compound & space group & method & estimated min. direct gap (incl. SOC) [eV] \\
\hline
orthorhombic potassium hafnium bromide (K2HfBr6) & Amm2, #38 & ML-HSE06 & 4.13 \\
Na2Y3Ta2In3N10 & P-1 & ML-GW (G₀W₀@r2SCAN) & 2.59 \\